A fitted model's guesses for real and hypothetical materials (not first-principles results)

ML-r²SCAN+rVV10 gives Na₆Te₂Au₃Se₄S₃ [No. 63] an interband ε2 (0.75 eV) of 2.65.
ML-r2SCAN gives Sc₃Zn [No. 71] an interband ε2 (0.75 eV) of 34.3.
ML-r2SCAN gives Cr₃Ta [No. 223] an interband ε2 (0.75 eV) of 44.3.
ML-r2SCAN predicts that CuGa₄ [No. 139] has an interband ε2 (0.75 eV) of 53.
ML-r2SCAN predicts that LaRuSn3 [Pm-3n] has an interband ε2 (0.75 eV) of 25.7.
ML-r2SCAN predicts that ScZn₂AlSi [No. 11] has an interband ε2 (0.75 eV) of 39.3.
ML-r2SCAN predicts that Si₃Ag₅Pt₅Rh [No. 160] has an interband ε2 (0.75 eV) of 45.5.
ML-r2SCAN predicts that Si2GeRu5B2 [P1] has an interband ε2 (0.75 eV) of 21.4.
ML-r2SCAN gives La₃Cu₈Pd [No. 160] an interband ε2 (0.75 eV) of 66.
ML-r2SCAN gives BaZrGaRh3 [I4/mmm] an interband ε2 (0.75 eV) of 32.5.
ML-r2SCAN predicts that HfPd3Zn2 [P-3m1] has an interband ε2 (0.75 eV) of 54.
ML-r2SCAN gives La₈AsP₇Ir₁₆ [No. 63] an interband ε2 (0.75 eV) of 27.7.
ML-r2SCAN predicts that Zr₂CoPtAl₄ [No. 38] has an interband ε2 (0.75 eV) of 27.1.
ML-r2SCAN predicts that Ca4Ag2Co [Cm] has an interband ε2 (0.75 eV) of 48.4.
ML-r2SCAN predicts that Ti₄Ga₅Ru [No. 83] has an interband ε2 (0.75 eV) of 42.5.
ML-r2SCAN predicts that La4Mg14ZnAg11Au2 [F-43m] has an interband ε2 (0.75 eV) of 72.